To the reader: each result here is what a machine-learned model estimates the named functional would give, not a calculation or measurement. Some random noise has been added.

The predicted best-site segregation energy for NiSi2 on SiGe(001) with the C interstitial at the interface (remark: an idealized interface), using ML-predicted r2SCAN, is about -1.3 eV.
For the bulk-to-interface transfer energy (dopant energy at the best interface site minus that in the semiconductor) for W at an interstitial site at the junction of MgGa2 (relaxed from COD 1523559) and Si(111) (remark: an idealized interface), the ML-predicted r2SCAN value is -1.74 eV.
Here the interface segregation energy for an interstitial Pd atom at the SiGe(110) face beneath a layer of HfSi (remark: an idealized interface) is given by ML-predicted r2SCAN as -1.9 eV.
If ML-predicted r2SCAN is used for the Zr5Ge3/Si(111) heterointerface hosting the S-on-Si substitution (remark: an idealized interface), the resulting interface segregation energy (referenced to the dopant inside the semiconductor, negative if the best interface site attracts it) is about -2.1 eV.
Note on CaGe on Si(001) with C at a site normally held by Si at the interface (remark: an idealized interface): best-site segregation energy with ML-predicted r2SCAN is about 0.0 eV.
The value we adopt for the ML-predicted r2SCAN energy of segregation (dopant at the optimal interface site minus dopant in the semiconductor) of the Hf interstitial at an interface site in the amorphous SiO1.22N0.52/Si(001) stack (remark: an idealized interface; a learned potential made the glass) is -1.12 eV.
The interfacial segregation energy (energy at the preferred interface site, taking the semiconductor interior as zero) that ML-predicted r2SCAN assigns to the Mo/Si(111) heterointerface hosting the Nb interstitial (remark: an idealized interface) is -2.1 eV.
Here the segregation energy per dopant atom for S occupying one Si site where IrGe meets Si(111) (remark: an idealized interface) is given by ML-predicted r2SCAN as about -1.4 eV.
ML-predicted r2SCAN predicts the segregation energy per atom (most stable interface position minus a position inside the semiconductor) for Mg occupying one Si site located at the Si(001)/ZrVSi boundary (remark: an idealized interface) to be -1.7 eV.
